Estimates, from a fitted model

For each compound: ML-estimated band gap [eV]; ML-estimated atomic volume [Å³ per atom]; ML-estimated highest optical mode frequency [cm^-1]
potassium cadmium arsenide (KCdAs), 0.43, 27.7, 180
cesium cadmium bromide (CsCd2Br5), 3.85, 33.4, 210
Cs2NaFeCl5.8F0.2, 2.31, 27.6, 310
PAgS2, 2.52, 20.5, 570
silver lead sulfide (Ag2PbS2), 1.18, 21.9, 260
rubidium sodium bismuth chloride (Rb2NaBiCl6), 3.19, 30.5, 260
Ba20SiSe7S15, 3.17, 32.3, 300
barium copper bismuth selenide (Ba0.4Cu0.32Bi1.6Se3), 0.56, 28.3, 190
KRbLi6TeO6, 4.13, 13.14, 750
HoS2Tl, 2.02, 25.6, 260
La1.96Nb0.04Ga0.33BiS5, 1.61, 24.4, 370
rubidium indium copper selenide (Rb2In3CuSe6), 1.59, 30.1, 240
H6Pb4Se, 1.59, 18.88, 1600
As0.4O21P1.6Se6Sr4, 4.52, 14.96, 1000
cadmium gallium telluride (CdGa4Te7), 1.54, 31.2, 230
Ba1.94Tl0.06GdInTe5 [Cmc2_1, No. 36], 1.36, 35.6, 190
Sr2MnGa0.8Fe0.2O5.5, 1.90, 12.38, 730
Hg(AlO2)2 [Fd-3m], 3.53, 10.57, 790
Mg2As1.42Sb0.58Se5, 1.44, 24.6, 320
terbium europium indium oxide (Tb0.22Eu0.78In3O6), 3.06, 13.25, 670
MgSb2SiS4, 1.76, 23.6, 480
NdSb2S4Cl, 1.63, 24.4, 330
ZnInAlSe2S2, 2.92, 23.9, 420
lutetium(III) telluride, 1.22, 32.6, 160